Estimated by a model fitted to DFT

4H-SiC, 1NN complex of the Mo-on-Si substitution with an empty C lattice site | ML-predicted HSE06 | binding energy of the complex formed via Mo_Si(-1) + v_C(0) → Mo_Si–v_C(-1) 3.59 eV
polar orthorhombic HfO2, O monovacancy and In at a site normally held by Hf on neighbouring sites | surrogate HSE06 (remark: shallow levels aren't counted) | distance of the -2/-3 level below the conduction band 0.61 eV
corundum (Al2O3), substitutional Y on the Al site in the first coordination shell of one Be atom in an interstitial position | ML-predicted HSE06 (remark: shallow levels aren't counted) | ε(+2/0) referenced to the valence band edge 5.77 eV